# Neural-network predictions for materials that may not exist (not simulated directly)

ML-r2SCAN+U run on MgScSn(PO₄)₃ (space group R3c, rhombohedral) finished: B_0 = 137 GPa
ML-HSE06 run on NaZr₄Mn₂₈Zn₇Cu₈N₁₆ (space group P-6m2, hexagonal) finished: estimated E_gap = 0.0 eV
ML-r2SCAN run on Y₅Al₃C(11-22) (space group P6₃/mcm, hexagonal) finished: electron work function = 3.2 eV
ML-r2SCAN run on In₃Sn(221) (space group Pm-3n, cubic) finished: electron work function = 4.0 eV
ML-r2SCAN run on a-Si–Mg–O (25.9 at.% Si, 11.1 at.% Mg and 63 at.% O) (remark: a learned potential made the glass) finished: dielectric constant κ (static) = 5.5
ML-r2SCAN+rVV10 run on Zr₂CrBa₂(201) (space group P4/mbm, tetragonal) finished: electron work function = 2.6 eV
ML-r2SCAN run on ReRu gate on Al₂O₃ (remark: a learned potential made the glass; this method failed a lab check) finished: effective metal work function = 4.4 eV
ML-RPBE run on antiperovskite Fe₃ZnC(111) finished: RPBE-calculated adsorption energy E_ads for CO = -1.8 eV